These calculated values have been blurred a little, so none is exact.

The table lists the approximate r2SCAN meta-GGA migration barrier in all three dimensions for vacancy-assisted diffusion of substitutional Pd on Rh sites in Rh as 2.25 eV.
Evaluating the rigid work of separation for the Co(101̄0)/1L GaS junction with approximate r²SCAN+rVV10 gives 1.09 J m-2.
The GB segregation energy at the energetically preferred site for Pd dissolved in Ir at 500 K, according to approximate r2SCAN meta-GGA, is -0.46 eV.
The approximate r2SCAN meta-GGA result for the segregation energy E_seg from the In₀.₂₅Ga₀.₇₅As interior of substitutional S on the As site at the In₀.₂₅Ga₀.₇₅As/GaAs(001) interface (impurity sheet density 0.78×10¹⁴ cm⁻²) is 0.1 eV.
Approximate r2SCAN meta-GGA predicts the trap level E_t − E_v (2+/+) for Te_{Si}-S_{Si} in Si to be 0.6 eV.
Density functional theory with approximate HSE06 hybrid DFT puts the trap depth E_c − E_t (0/-) for Si_{N}-O_{N} in β-N₄Si₃ (#176) at about 1.70 eV.
The table lists the approximate r²SCAN+rVV10 with HSE06 band edges VBM of the film relative to the substrate for the AlP(100)/Cu₂WS₄(001) heterojunction as about 1.8 eV.
If approximate r2SCAN meta-GGA is used for a Σ11(113) GB in Mo with interstitial O at site 2, the resulting ΔE_seg per defect is about -1.77 eV.
System: S substituting for Si in plane 2 (site 4, 4 Si neighbors) at the a-Ti₀.₃₃Si₀.₆₇/Si interface, sample 4; functional: approximate r²SCAN (VASP, relaxed, force limit: 0.01); electron barrier height shift: -0.52 eV.
For an AlGaAs₂(100) [zincblende (110)]/Ba₃P₂O₈(0001) junction, the work of separation at the approximate r²SCAN+rVV10 level of theory is 0.1 J m-2.
With the approximate r²SCAN+rVV10 with HSE06 band edges functional, the Schottky barrier height for holes for the Co₂FeSi(111)/hexagonal BN(0001) interface (remark: this method failed a lab check: a barrier's change between two metals on one substrate) works out to 2.57 eV.
Entry for a WSe₂/In2Se3-oct van der Waals heterostructure (remark: unreliable, as it has next to no gap; this method failed a lab check: barrier for holes): approximate r²SCAN+rVV10 with HSE06 band edges VBM of the bottom layer relative to the top layer = about -1.0 eV.
If approximate r2SCAN meta-GGA is used for vacancy-assisted diffusion of substitutional Bi on Si sites in 4H-CSi (q = -2, unpaired electrons: 1), the resulting upper-bound migration barrier for 3D percolation is about 4.50 eV.
Next is the Ge/Si₀.₂₅Ge₀.₇₅(001) heterojunction with Na incorporated interstitially at the interface (impurity sheet density 1.59×10¹⁴ cm⁻²) (remark: the alloy is an ordered stand-in), where approximate HSE06 hybrid DFT puts the energy to move the impurity from the Si₀.₂₅Ge₀.₇₅ interior to the germanium interior at about 0.09 eV.
If approximate HSE06 hybrid DFT is used for vacancy-assisted diffusion of substitutional Be on Ca sites in fluorite-type CaF₂ (q = -2), the resulting highest transition state energy for dopant hopping is about 1.2 eV.
Entry for Nb_{Sn}-In_{Sn} in rutile O₂Sn: approximate PBE0 association energy for (In_{Sn}-Nb_{Sn})• from In_{Sn}× + Nb_{Sn}• (isolated defects minus complex) = about 0.39 eV.
In approximate r2SCAN meta-GGA, the transfer energy from bulk Ge to bulk GaAs associated with F (interstitial) at the boundary between the GaAs layer and the underlying Ge(001) (impurity sheet density 1.55×10¹⁴ cm⁻²) is -0.3 eV.
